Surrogate-model predictions

In on Hf's site next to interstitial vanadium (V, which isn't a vacancy) in monoclinic HfO2 in P21/c was studied in ML-estimated DFT-HSE06 (remark: shallow levels aren't counted), where its transition level above valence band (0/-1) equals 4.27 eV.

A Hf_Ga-As_N pair in wurtzite gallium(III) nitride was studied in estimated DFT-HSE06 (remark: shallow levels aren't counted), where its transition level above valence band (+2/+1) equals 0.04 eV.

Within ML-estimated DFT-HSE06, a Na_i-Ti_Al pair in α-aluminum oxide (remark: shallow levels aren't counted) is found to have a transition level above valence band (+2/+1) of 3.59 eV.

A Si_Hf-Sb_Hf pair in ordered Hf0.5Zr0.5O2 in Pc (ordered alloy phase) was studied in ML-DFT-HSE06 (remark: shallow levels aren't counted), where its transition level above valence band (+2/+1) equals 0.78 eV.

Within ML-DFT-HSE06, a K_i-Mg_C pair in cubic diamond (carbon) (remark: shallow levels aren't counted) is found to have a transition level above valence band (0/-1) of 2.42 eV.

A H_i-Cl_Si pair in 4H-silicon carbide was studied in ML-DFT-HSE06 (remark: shallow levels aren't counted), where its transition level above valence band (-1/-2) equals 2.98 eV.

Within ML-DFT-HSE06, Se on O's site next to a vacancy of Zr in monoclinic ZrO2 in P21/c (remark: shallow levels aren't counted) is found to have a transition level above valence band (0/-2) of 2.3 eV.

K on Si's site next to a vacancy of N in Si2N2O in Cmc21 was studied in ML-estimated DFT-HSE06 (remark: shallow levels aren't counted), where its transition level above valence band (-1/-2) equals 2.84 eV.

Within ML-predicted DFT-HSE06, As on O's site next to F on O's site in alpha-quartz SiO2 in P3221 (remark: shallow levels aren't counted) is found to have a transition level above valence band (0/-2) of 6.46 eV.

Within ML-estimated DFT-HSE06, In on Ga's site next to Se on O's site in β-Ga2O3 in C2/m (remark: shallow levels aren't counted) is found to have a transition level above valence band (+2/0) of 1.43 eV.

Within ML-DFT-HSE06, As on N's site next to N on Al's site in wurtzite AlN in P63mc (remark: shallow levels aren't counted) is found to have a transition level above valence band (+1/0) of 2.1 eV.

A Cu_i-Ge_Y pair in cubic yttria was studied in ML-estimated DFT-HSE06 (remark: shallow levels aren't counted), where its transition level above valence band (0/-1) equals 4.68 eV.

Within surrogate DFT-HSE06, a N_i-Fe_i pair in BN (boron nitride) in F-43m (remark: shallow levels aren't counted) is found to have a transition level above valence band (+1/0) of 3.01 eV.

Ag on Si's site next to Y on Si's site in HfSiO4 in I41/amd was studied in ML-estimated DFT-HSE06 (remark: shallow levels aren't counted), where its transition level above valence band (-2/-3) equals 2.63 eV.

A Na_i-B_Si pair in beta-silicon nitride was studied in ML-DFT-HSE06 (remark: shallow levels aren't counted), where its transition level above valence band (0/-2) equals 5.39 eV.

Cu on Mg's site next to Ti on Mg's site in MgO in Fm-3m was studied in ML-DFT-HSE06 (remark: shallow levels aren't counted), where its transition level above valence band (0/-1) equals 5.4 eV.

A C_i-Mg_B pair in cubic boron arsenide in F-43m was studied in ML-predicted DFT-HSE06 (remark: shallow levels aren't counted), where its transition level above valence band (+1/-1) equals 0.76 eV.

Within ML-DFT-HSE06, K on Ti's site next to Zr on Ti's site in antiferrodistortive SrTiO3 (remark: shallow levels aren't counted) is found to have a transition level above valence band (+2/+1) of 0.39 eV.

Within ML-predicted DFT-HSE06, a Vac_P-W_In pair in zinc-blende indium(III) phosphide (remark: shallow levels aren't counted) is found to have a transition level above valence band (+3/+2) of 0.04 eV.

A Cl_i-Lu_Zn pair in zinc-blende ZnSe was studied in estimated DFT-HSE06 (remark: shallow levels aren't counted), where its transition level above valence band (+2/+1) equals 0.26 eV.

Within ML-predicted DFT-HSE06, a Cl_i-Be_In pair in cubic indium(III) oxide (remark: shallow levels aren't counted) is found to have a transition level above valence band (+1/0) of 0.83 eV.

Within ML-estimated DFT-HSE06, a S_Si-Al_Si pair in zinc-blende Si0.5Ge0.5 (ordered alloy phase) (remark: shallow levels aren't counted) is found to have a transition level above valence band (+1/0) of 0.71 eV.

Lu on Sc's site next to interstitial H in cubic Sc2O3 in Ia-3 was studied in estimated DFT-HSE06 (remark: shallow levels aren't counted), where its transition level above valence band (+1/-1) equals 3.75 eV.

Within ML-estimated DFT-HSE06, a vacancy of Ga next to interstitial Be in InGaZnO4 in P2/m (an ordered alloy) (remark: shallow levels aren't counted) is found to have a transition level above valence band (+2/0) of 0.6 eV.